amorphous Zn21Hf12Se67 (at.%) by ML-r2SCAN+rVV10 (remark: a learned potential made the glass) -> Young's modulus 30.3 GPa
amorphous Mo67Ta33 (at.%) by ML-r²SCAN (remark: a learned potential made the glass; the modulus is about 15% above a fully relaxed glass's) -> Young's modulus 159 GPa
amorphous Co70B25Ni5 by ML-r²SCAN (remark: a learned potential made the glass; the modulus is about 15% above a fully relaxed glass's) -> Young's modulus 187 GPa
amorphous Hf44Zr34Y22 oxide by ML-r2SCAN+rVV10 (remark: a learned potential made the glass) -> Young's modulus 138 GPa